Estimates, from a fitted model

Columns: ML-estimated Debye temperature [K]; ML-estimated melting point T_m [K]
SbAs2Au2: 179, 807
NdNiAsS: 297, 1619
Cs2Rh3As3: 188, 1320
PrSi5Ir: 395, 1640
LaCo: 177, 1107
SrKScS3: 320, 1685
Cd3As1.02P0.98: 206, 1049
BaCu2P3.68As0.32: 316, 1214